Neural-network predictions for possibly hypothetical materials

monoclinic Tm2Na2Te7As2O25 (P2_1/c, #14) was studied in ML-DFT (r2SCAN), where its static permittivity equals 14.8.

Within ML-r2SCAN+rVV10 with HSE06 band edges, monoclinic magnesium metavanadate (10-1)/orthorhombic Ba2PdF6(100) is found to have a valence offset (film less substrate) of -0.29 eV.